These calculated values have been blurred a little, so none is exact.

As for GaAs0.4375Sb0.5625/In0.0625Ga0.9375As0.6875Sb0.3125 on InP(110), the electron barrier from the first layer into the second with approximate HSE06 + SOC comes out at about -0.45 eV.
Property: shift of the electron barrier; system: Ga for Si in plane 3 (site 1, with 2 Ge and 2 Si as neighbours) at a contact of amorphous Ni0.50(Si,Ge)0.50 on Si0.5Ge0.5, sample 1; approximate HSE06 + SOC value: 0.3 eV.
As for Mg on Al's site next to Zn on Al's site in α-Al2O3 (R-3c), the transition level below conduction band (-1/-2) with approximate HSE06 comes out at 6.17 eV.
Going by approximate r2SCAN with HSE06 band edges, the electron barrier for the interface between Gd3Si5 and gallium nitride (000-1) (remark: this method failed its lab check; 4f levels left out) should be 0.5 eV.
Based on approximate r2SCAN (VASP, relaxed, k points: 4), the segregation energy from the bulk for the P-on-Si defect in atomic layer 3 (site 1, next to 4 Si atoms) of the Si/amorphous Ti0.33Si0.67 junction, sample 3 is estimated at -0.7 eV.
Q: What is the approximate r²SCAN lowest energy found relative to the nearest pair (charge 0, 4.29 Å apart) for Cl on O's site next to Zn on Ga's site in β-Ga2O3 (C2/m)? A: about 0.9 eV.
The binding energy (positive if they attract) (Mg_Hf(-2) + Ta_Hf(+1) → Mg_Hf–Ta_Hf(-1)) obtained with approximate PBE0 for a defect pair of Mg at the Hf position and Ta at the Hf position in polar orthorhombic HfO2 (Pca2_1) is about 0.6 eV.
The approximate PBE0 prediction for the transition level above valence band (+4/+2) of Cl on O's site next to F on O's site in monoclinic ZrO2 (P21/c) is about 0.2 eV.
System: Ge0.21875Si0.78125/Ge0.75Si0.25, coherently strained to (001)-oriented Si0.5Ge0.5; functional: approximate HSE06 + SOC; hole barrier from the first layer into the second: -0.35 eV.
For a defect pair of Hf at the Al position and Si at the Al position in theta-Al2O3, we find the approximate r²SCAN transition level above valence band (-1/-2) to be 5.07 eV.
Evaluating the segregation energy (from the interior of GaAs) for In0.25Ga0.75As on (001) GaAs with C substitution for As at the interface (1.56×10¹⁴ per cm²) with approximate HSE06 gives -0.09 eV.
Based on approximate HSE06, the energy relative to the main interface site (in place of N, in the first atomic layer of In0.25Ga0.75N) for In0.25Ga0.75N on (0001) GaN with O substitution for N at the interface (2.85×10¹⁴ per cm²) is estimated at about 0.0 eV.
Property: electron barrier from the lower sheet into the upper; system: SnSe2 on GeI2; approximate r2SCAN+rVV10 with HSE06 band edges value: -1.6 eV.
Entry for diffusion of Ru-site Al via Ru vacancies in Ru: approximate r²SCAN activation energy of diffusion = about 4.17 eV.
Next is a Σ5(310) grain boundary in W with H in hole 1, in a 2-fold cell, where approximate r²SCAN puts the segregation energy per defect at -0.9 eV.
Entry for a defect pair of Cl at the Se position and Ta at the W position in 2H-WSe2: approximate r²SCAN lowest energy found relative to the nearest pair (charge 0, 4.81 Å apart) = 0.56 eV.
